According to an ML model of a learned potential, amorphous Ta53Sc29Sb18 oxide has a density of 5.74 g/cm³.
At the ML model of a learned potential level, a-SiAsSeS (atomic ratio Si:As:Se:S = 9:14:53:24) shows a density of 3.37 g/cm³.
According to an ML model of a learned potential, amorphous Ge58Ta31Y11 oxide has a density of 4.77 g/cm³.
At the ML model of a learned potential level, amorphous La72As28 oxide shows a density of 5.56 g/cm³.
According to an ML model of a learned potential, a-Sr–Mg–Si–O (15.7 at.% Sr, 14.8 at.% Mg, 13 at.% Si and 56.5 at.% O) has a density of 3.50 g/cm³.
At the ML model of a learned potential level, amorphous Si77Sc13Ti10 oxynitride with 20% N shows a density of 2.64 g/cm³.
At the ML model of a learned potential level, amorphous As25Sc14Sb9Te48S4 shows a density of 5.20 g/cm³.
According to an ML model of a learned potential, a-Si–Mg–Y–O (26.7 at.% Si, 4.6 at.% Mg, 4.3 at.% Y and 64.4 at.% O) has a density of 2.62 g/cm³.